Surrogate-model predictions

[ML-estimated r2SCAN+rVV10] cubic SrMg(100)/hexagonal YGa2(10-11) interface: ideal work of separation = 1.7 J/m^2
[ML-estimated r2SCAN+rVV10] hexagonal WC(11-20)/orthorhombic IrGe(011) interface: ideal work of separation = 3.3 J/m^2
[ML-estimated r2SCAN+rVV10] cubic GaAs(100)/cubic CdS(100) interface: ideal work of separation = 2.2 J/m^2
[ML-estimated r2SCAN+rVV10] hexagonal CaAgP(10-10)/tetragonal SrHCl(001) interface: ideal work of separation = 0.5 J/m^2